formula, space group, functional, remark, result
a-ZrO₂ with a crystalline W₃Ni overlayer, -, ML-r²SCAN, a learned potential made the glass, work of separation with slabs frozen at the interface geometry 3.15 J/m^2
Na₂Sr₅As₂Pt₂, R3̄m, ML-r²SCAN, -, plasma frequency 1.80 eV